| formula | space group | theory | remark | bandgap (r2SCAN, SOC included) [eV] |
|---|---|---|---|---|
| IAsOS | P2_1 | ML-r2SCAN with spin–orbit coupling | - | 2.20 |
| Ba(BBr4)2 | P3m1 | ML-r2SCAN with spin–orbit coupling | - | 4.55 |
| C16H13FN2O4S | P-1 | ML-r2SCAN with spin–orbit coupling | - | 2.47 |
| LiTlMgF6 (lithium thallium magnesium fluoride) | P4_2nm | ML-r2SCAN with spin–orbit coupling | - | 4.00 |
| KTl2AgTe4 (potassium thallium silver telluride) | I4/mcm | ML-r2SCAN with spin–orbit coupling | - | 0.12 |
| La3NSe3 | Pnma | ML-r2SCAN with spin–orbit coupling | - | 1.47 |
| RbHgScCl6 (rubidium mercury scandium chloride) | P312 | ML-r2SCAN with spin–orbit coupling | - | 3.24 |
| SrSc2Se4 (strontium scandium selenide) | Pnma | ML-r2SCAN with spin–orbit coupling | - | 1.23 |
| GaOCl | Pmmn | ML-r2SCAN with spin–orbit coupling | - | 4.42 |
| C5H2F4P2 | P2_1/c | ML-r2SCAN with spin–orbit coupling | - | 3.85 |
| KSnP3O9 | R32 | ML-r2SCAN with spin–orbit coupling | - | 4.51 |
| TaMnFeGe | F-43m | ML-r2SCAN with spin–orbit coupling | - | 0.33 |
| Sr3N2 (strontium nitride) | R-3c | ML-r2SCAN with spin–orbit coupling | - | 0.60 |
| Sr2Sn(OH)8 | P2_1/c | ML-r2SCAN with spin–orbit coupling | - | 4.63 |
| C10H8RhTh4O2 | P-1 | ML-r2SCAN with spin–orbit coupling | - | 1.03 |
| C13H15NO5S | P-1 | ML-r2SCAN with spin–orbit coupling | - | 3.15 |
| Hf(CN2)2 | Fddd | ML-r2SCAN with spin–orbit coupling | - | 2.65 |
| KNdS2 (potassium neodymium sulfide) | R-3m | ML-r2SCAN with spin–orbit coupling | 4f levels left out | 2.55 |
| TlSbO2 | P2_1/c | ML-r2SCAN with spin–orbit coupling | - | 2.29 |
| Nb2FeRuAs2 (niobium iron ruthenium arsenide) | Pm | ML-r2SCAN with spin–orbit coupling | - | 0.70 |
| C15H12Br2O | P-1 | ML-r2SCAN with spin–orbit coupling | - | 2.89 |
| Rb3VO3Se | R3c | ML-r2SCAN with spin–orbit coupling | - | 3.21 |
| LuBi2Te4Cl | P4/mmm | ML-r2SCAN with spin–orbit coupling | - | 0.15 |
| Na5CsCl6 (sodium cesium chloride) | C2/m | ML-r2SCAN with spin–orbit coupling | - | 5.75 |
| CsLuTeS3 | P2_1/m | ML-r2SCAN with spin–orbit coupling | - | 1.15 |
| C6N3S2F8 | P-1 | ML-r2SCAN with spin–orbit coupling | - | 1.17 |
| NH4ReO4 | I4_1/a | ML-r2SCAN with spin–orbit coupling | - | 4.67 |
| Cs2K2NaTl2AgO6 | P-1 | ML-r2SCAN with spin–orbit coupling | - | 1.47 |
| C10H11NO2S | P-1 | ML-r2SCAN with spin–orbit coupling | - | 3.44 |
| Te3W2O12 | Pbcn | ML-r2SCAN with spin–orbit coupling | - | 3.02 |
| KLiHfO3 | Cmcm | ML-r2SCAN with spin–orbit coupling | - | 4.86 |
| FrNa3B4O8 | R-3 | ML-r2SCAN with spin–orbit coupling | - | 4.48 |